{"compound": "α-tantalum metal", "system": "dilute Ba impurity", "method": "ML-r²SCAN", "impurity solution energy relative to its pure element [eV]": 5.01}
{"compound": "Au2 Mg6 Pd10 Sc3 Y1", "space_group": "P4mm", "method": "ML-r²SCAN", "ħω_p [eV]": 5.23}
{"compound": "Bi6 Ge1 Se10", "space_group": "R-3m", "method": "ML-HSE06", "estimated energy gap [eV]": 0.81}
{"compound": "B1 Be2 O6 V1", "space_group": "P1", "method": "ML-HSE06", "estimated energy gap [eV]": 4.68}